Surrogate-model predictions

1. monoclinic GaInO4Zn in No. 10, (Nb_Ga + Si_O) complex, an ordered alloy: ML-predicted hybrid DFT (HSE06) binding energy Eb for Nb_Ga (q = +2) + Si_O (q = 0) ⇌ (Nb_Ga-Si_O) (q = +2) (> 0 is attractive) 0.54 eV
2. 3C-CSi in No. 216, (C_i + Li_i) complex: ML-estimated hybrid DFT (HSE06) binding energy Eb for C_i (q = -1) + Li_i (q = +1) ⇌ (C_i-Li_i) (q = 0) (> 0 is attractive) 1.56 eV
3. diamond cubic Si in No. 227, (In_Si + Pd_Si) complex: ML-hybrid DFT (HSE06) binding energy Eb for In_Si (q = -1) + Pd_Si (q = 0) ⇌ (In_Si-Pd_Si) (q = -1) (> 0 is attractive) 0.59 eV
4. wurtzite GaN in P63mc, Y on Ga's site next to interstitial Ga: surrogate hybrid DFT (HSE06) binding energy Eb for neutral pair from neutral constituents (> 0 is attractive) 0.36 eV